{"formula": "MoGe₂ (100)/PtSi (011) stack", "xc": "ML-r²SCAN+rVV10", "remark": "this method failed a lab check", "interfacial work of separation [J/m²]": 2.42}